Machine-learning estimates, not calculations

When a complex of hafnium replacing silicon and iron replacing silicon in sinoite (Si2N2O) is calculated with surrogate HSE06 (remark: shallow levels aren't counted), the ε(0/1+) − E_v is 0.03 eV.
We ran ML-estimated HSE06 on Be on Hf's site next to a vacancy of O in HfO2 (space group Pca21) and found that its binding energy of the complex ((Be_Hf-V_O)^{2-} formed from Be_Hf^{2-} + V_O^{0}, energy cost of separating the pair) is 0.32 eV.
When a complex of nitrogen replacing silicon and boron replacing silicon in 3C-SiC is calculated with surrogate HSE06 (remark: shallow levels aren't counted), the ε(0/1+) − E_v is 0.16 eV.
When a complex of fluorine replacing oxygen and carbon replacing oxygen in theta-Al2O3 is calculated with estimated HSE06, the binding energy of the complex ((C_O-F_O)^{3+} formed from C_O^{2+} + F_O^{1+}, energy cost of separating the pair) is -0.78 eV.